These calculated values have been blurred a little, so none is exact

{"formula": "wurtzite ZnO", "sg": "P63mc", "case": "one Mg atom in place of a host Zn atom immediately neighbouring Si at a site normally held by Zn", "xc": "approximate HSE06", "binding energy when E_F lies at the valence band's top [eV]": 0.13}
{"formula": "o-HfO2", "sg": "Pca21", "case": "one La atom in place of a host Hf atom paired with a single La atom replacing Hf at nearest-neighbour distance", "xc": "approximate HSE06", "remark": "the host may rearrange around La_Hf–La_Hf(+2); the host may rearrange around La_Hf(+1)", "energy lowering upon pairing, La_Hf(+1) + La_Hf(+1) → La_Hf–La_Hf(+2) [eV]": 0.34}
{"formula": "α-quartz SiO2", "case": "P on Si's site next to interstitial O", "xc": "approximate HSE06", "E_B (neutral) [eV]": 3.82}
{"formula": "wurtzite GaN", "case": "interstitial F with Zn occupying one Ga site as its nearest neighbour", "xc": "approximate HSE06", "remark": "Zn_Ga–F_i can rearrange into a lower defect; F_i can rearrange into a lower defect", "pair binding energy at total charge -2 [eV]": -0.54}
{"formula": "Ge-I", "case": "first-neighbour pair formed by Al substituting for Ge and Al on the Ge sublattice", "xc": "approximate HSE06", "complex binding energy, Al_Ge(-1) + Al_Ge(-1) → Al_Ge–Al_Ge(-2) [eV]": -0.65}
{"formula": "3C-GaP", "case": "Cd on Ga's site next to Te on P's site", "xc": "approximate HSE06", "binding energy of the 0 complex [eV]": 0.4}
{"formula": "cuprite (Cu2O)", "case": "substitutional chlorine on the oxygen sublattice next to a nitrogen atom occupying an oxygen site", "xc": "approximate HSE06", "remark": "Cl_O–N_O can rearrange into a lower defect", "energy released by the reaction Cl_O(+1) + N_O(-1) → Cl_O–N_O(0) [eV]": 1.51}
{"formula": "zinc-blende SiGe", "case": "vacant germanium site beside antimony on the silicon site, an ordered alloy", "xc": "approximate HSE06", "remark": "Sb_Si–v_Ge(-2) can rearrange into a lower defect; Sb_Si–v_Ge can rearrange into a lower defect; v_Ge(-3) can rearrange into a lower defect", "equilibrium binding energy at the conduction band's bottom [eV]": 1.49}
{"formula": "beta-Si3N4", "sg": "P63/m", "case": "nearest-neighbour pair of Al substituting for Si and one C atom in place of a host Si atom", "xc": "approximate HSE06", "binding energy with pair and constituents neutral [eV]": 0.93}
{"formula": "silicon", "case": "P atom occupying a Si site next to an extra, interstitial C atom", "xc": "approximate HSE06", "binding energy, neutral complex from neutral partners [eV]": 1.65}
{"formula": "monoclinic ZrO2", "case": "Ge occupying one Zr site next to the C_O substitutional defect", "xc": "approximate HSE06", "binding energy for E_F pinned at mid-gap [eV]": 2.73}
{"formula": "argutite (GeO2)", "case": "N_O-H_i complex", "xc": "approximate HSE06", "remark": "N_O–H_i(+6) can rearrange into a lower defect; N_O–H_i(+6) may not be converged; the host may rearrange around N_O–H_i(+6); N_O(+5) can rearrange into a lower defect; N_O(+5) may not be converged; the host may rearrange around N_O(+5)", "association energy for N_O(+5) + H_i(+1) → N_O–H_i(+6) [eV]": -0.99}